| compound | space group | system | method | remark | result |
|---|---|---|---|---|---|
| a-Ge-Zn-O (cation ratio Ge:Zn = 67:33) | - | - | ML-r2SCAN+rVV10 | a learned potential made the glass | ρ 4.53 g cm⁻³ |
| Cu₂Li₂O₃ | Immm | (013) surface plane | ML-DFT-r2SCAN | - | VBM depth below vacuum 4.10 eV |
| ordered Ba₀.₅Sr₁.₅TiCu₂Se₁.₂₅S₃.₇₅ | I4/m | - | ML-r2SCAN+rVV10 | - | CBM effective mass 1.61 m₀ |
| amorphous Al60Nb21Ti19 oxide | - | - | ML-r2SCAN+rVV10 | a learned potential made the glass | ρ 3.79 g cm⁻³ |
| Ra₂P₂S₆ | P31m | temperature: 300 | ML-r2SCAN+rVV10 | - | directionally averaged lattice thermal conductivity κ_l at 300 K for a monoisotopic composition (Peierls–Boltzmann equation, r2SCAN) 1.47 W/m·K |
| C₁₂H₁₄N₂O₃ | P-1 | - | ML-DFT-HSE06 | - | predicted band gap E_g 3.56 eV |
| Ba3Ce2PuN6 | P-1 | - | ML-DFT-r2SCAN | - | effective mass of holes 1.87 m₀ |
| NbTiCaBiO₆ | F-43m | - | ML-DFT-r2SCAN | - | heat of formation -2.66 eV/atom |
| amorphous Fe93B4Ta3 | - | - | ML-DFT-r2SCAN | a learned potential made the glass | ρ 8.02 g cm⁻³ |
| Pt(001) in contact with SrF₂(110) | - | - | ML-r2SCAN+rVV10 | this method failed a lab check | work of separation 0.58 J m⁻² |
| La2CuAlO6 | Pmna | - | an ML model of an optimally tuned hybrid with spin-orbit coupling | - | predicted band gap E_g 2.24 eV |
| Al₀.₁₂₅Ga₀.₈₇₅As₀.₁₈₇₅Sb₀.₈₁₂₅/CdS₁₋ₓTeₓ (x = 0.375) heterojunction grown on AlAs(110) | - | - | ML-HSE06 + SOC | this method failed a lab check | electron barrier from Al₀.₁₂₅Ga₀.₈₇₅As₀.₁₈₇₅Sb₀.₈₁₂₅ into CdS₀.₆₂₅Te₀.₃₇₅ -0.51 eV |
| RuAl(110) contact to 1L ZrNCl | - | - | ML-r2SCAN+rVV10 | - | unrelaxed separation energy per unit area 0.37 J m⁻² |
| amorphous Sb19Ga9Te53Se19 | - | - | an ML model of a learned potential | - | ρ 5.63 g cm⁻³ |
| V₂K₄S₇ | C2/m | - | ML-DFT-HSE06 | - | high-frequency dielectric constant 4.51 |
| CoSiMo₄O₇ | Pnma | - | ML-r2SCAN+U | - | heat of formation -1.83 eV/atom |
| Sn₃RePd₃ | C2/m | - | ML-DFT-r2SCAN | - | Drude plasma frequency 3.40 eV |
| YGa₂ in contact with Si(110), with As segregated at the interface | - | - | ML-r2SCAN with HSE06 band edges | this method failed a lab check | electron Schottky barrier 0.33 eV |
| Ir(110) (Fm-3m) deposited on YAlO₃(001) (Pnma) | - | - | ML-r2SCAN+rVV10 | this method failed a lab check | work of separation 2.20 J m⁻² |
| GaAs₁₋ₓSbₓ (x = 0.75)/GaAs heterojunction grown on GaAs(001) | - | - | ML-HSE06 + SOC | this method failed a lab check | hole barrier from GaAs₀.₂₅Sb₀.₇₅ into GaAs 0.93 eV |
| Sc₃RuC₄ in contact with InAlAs₂(001) | - | - | ML-DFT-r2SCAN | - | energy per unit interface area -0.23 J m⁻² |
| Ca₄NBr₅ | C2/m | - | ML-r2SCAN+rVV10 | - | heat of formation -2.09 eV/atom |
| a-(B₀.₅Ga₀.₅)₂O₃ | - | - | ML-r2SCAN+rVV10 | a learned potential made the glass | E 70 GPa |
| β-Al0.75Ga1.25O3/β-Al1.25Ga0.75O3 on β-Al1.25Ga0.75O3(010) | - | - | an ML model of a dielectric-dependent hybrid + SOC | this method failed a lab check | electron barrier from β-Al₀.₇₅Ga₁.₂₅O₃ into β-Al₁.₂₅Ga₀.₇₅O₃ 0.55 eV |